compound; symmetry; method; result
LiMgVO4; Imma; ML-r2SCAN+U; electronic permittivity 3.72
4H SiC (10-10)/hexagonal WSe2 (0001) interface; -; ML-r2SCAN+rVV10 with HSE06 band edges; valence offset (film less substrate) -0.93 eV